Estimated by a model fitted to DFT

Crystal & Space group & Case & Theory & Remark & Result \\
\hline
4H-SiC & P63mc & Au on C's site next to Cl on C's site & estimated HSE06 & - & E_bind (energy released on pairing) for Au_{C}^2- + Cl_{C}^0 → (Au_{C}-Cl_{C})^2- 1.87 eV \\
anatase titanium(IV) oxide & I41/amd, #141 & Si_{Ti}-Zn_{Ti} associate & ML-HSE06 & - & E_bind (energy released on pairing) for neutral defects 0.51 eV \\
GaP (gallium monophosphide) & - & antimony interstitial migration, q = +2 & ML-r²SCAN & - & migration barrier 1.32 eV \\
GaAs (gallium monoarsenide) & - & Ag_{Ga}-Se_{As} associate & estimated HSE06 & shallow levels aren't counted & ε(0/-) − E_v 0.29 eV \\
Si (elemental silicon) & - & defect pair of a substitutional antimony atom and vanadium in an interstitial position & estimated HSE06 & shallow levels aren't counted & ε(+/0) − E_v 0.95 eV \\
bixbyite yttrium sesquioxide & - & Na_{Y}-Zn_{Y} associate & surrogate HSE06 & shallow levels aren't counted & ε(2-/3-) − E_v 1.81 eV \\
zircon-type hafnium(IV) silicate & - & Al_{Si}-V_{Hf} associate & ML-predicted HSE06 & - & E_bind (energy released on pairing) for Al_{Si}^- + V_{Hf}^2+ → (Al_{Si}-V_{Hf})^+ 1.09 eV \\
MgO (magnesium monoxide) & - & sodium interstitial migration, q = +1 & ML-predicted r²SCAN & - & migration barrier 1.07 eV \\
baddeleyite (zirconium(IV) oxide) & - & W_{Zr}-Mn_{i} associate & estimated HSE06 & shallow levels aren't counted & ε(2-/3-) − E_v 5.1 eV \\
baddeleyite-type hafnium(IV) oxide & - & F_{O}-Ni_{i} associate & ML-predicted HSE06 & - & E_bind (energy released on pairing) for F_{O}^+ + Ni_{i}^2- → (F_{O}-Ni_{i})^- 1.02 eV \\
GeO2 & P42/mnm & C migration by the interstitial mechanism, rutile, charge 0 & surrogate r²SCAN & - & migration barrier 1.53 eV \\
zinc-blende SiGe & F-43m & Mg on Ge's site next to interstitial F, an ordered alloy & surrogate HSE06 & - & E_bind (energy released on pairing) for Mg_{Ge}^0 + F_{i}^+ → (Mg_{Ge}-F_{i})^+ 1.58 eV \\